tetragonal double perovskite Sr2GaSbO6, Li at the Sr position (Li_Sr); ML-DD-RSH-CAM (remark: further charges may be stable); (+1/0) donor level below the conduction band 3.29 eV